Properties predicted by machine learning for possibly hypothetical materials (not simulated directly).

Calculations on La4MgS7 (space group Cm) with ML-r²SCAN yield a static dielectric constant κ of 25.3.